Neural-network predictions for real and hypothetical materials.

ML-r2SCAN meta-GGA gives Ba₂Mg₄MnMoN₁₀Pa₂ (P1̄, triclinic) a formation enthalpy of -1.2 eV per atom.